Q: What does ML-r2SCAN meta-GGA give for orthorhombic Rb<sub>2</sub>Pd<sub>3</sub>S<sub>4</sub> [Fddd]?
A: The static dielectric constant is 10.0.

Q: What does ML-r²SCAN+U and HSE06 give for monoclinic CoSiSe<sub>4</sub>·H<sub>2</sub>Se [C2/c]?
A: The static dielectric constant is 8.0.